Approximate values: calculated results with some random noise added.

The approximate HSE06 value of the energy with respect to the main interfacial site when replacing germanium in the first atomic layer of Si0.25Ge0.75 for the Ge/Si0.25Ge0.75(001) heterojunction with an interfacial Ge or Si atom replaced by C (incorporated dose: 1.59x10^14 at/cm2) (remark: the alloy is an ordered stand-in) is 0.0 eV.
Density functional theory with approximate HSE06+SOC puts the CBO (MgSe relative to Cd0.5625Mg0.4375Se) for the CdxMg1−xSe (x = 0.5625)/MgSe heterojunction, strained to MgSe (001) at about 0.9 eV.
For In replacing Al or Ga at the interface of Al0.25Ga0.75N grown on GaN(0001) (incorporated dose: 2.85x10^14 at/cm2), the energy with respect to the main interfacial site when replacing gallium in the first atomic layer of GaN at the approximate HSE06 level of theory is 0.07 eV.
Density functional theory with approximate HSE06 puts the metastable (0/-1) charge transition level below the CBM for an Al–La defect pair (AlSi–LaZr) in zircon (ZrSiO4) at 5.85 eV.
With exchange and correlation described by approximate r2SCAN, the solute segregation energy at the strongest trapping site for vanadium-doped Ru at 800 K is -0.02 eV.
For the change in electron Schottky barrier height for a-Ti0.50Si0.50/Si contact sample #15 with Si-site Ga in the film (site #4, neighbors 6 × Ti, 2 × Si), the approximate r²SCAN (Ansatz, on VASP's structure, k points: 4) value is 0.00 eV.
Using approximate r²SCAN+rVV10 with HSE06 band edges, we find that the CBO (SnS2 relative to Bi2Se3) for monolayer SnS2 stacked on monolayer Bi2Se3 is 0.75 eV.
For the segregation energy from bulk Si of substitutional Se on Ge or Si sites at the Si0.75Ge0.25/Si(110) interface (incorporated dose: 0.6x10^14 at/cm2) (remark: the alloy is an ordered stand-in), approximate r2SCAN yields -0.07 eV.
